## orthorhombic NWF3 [Cmc2_1], (100) surface
ML-r2SCAN+rVV10 results
IP: 9.08 eV

## orthorhombic bismuth molybdenum oxide (Bi2MoO6) [Aea2], point defect H(i)
an ML model of the study of a defect (r2SCAN, against HSE06's band edges) results
remark: further charges may be stable
ΔE_f of the defect at midgap under optimal growth conditions for its formation: -0.23 eV

## Bi3GaS6 [Cmc21]
ML-r2SCAN and r2SCAN+rVV10 results
static relative permittivity: 62.0

## orthorhombic YIrTeS2 [Pnma]
ML-HSEsol results
electronic dielectric constant: 12.0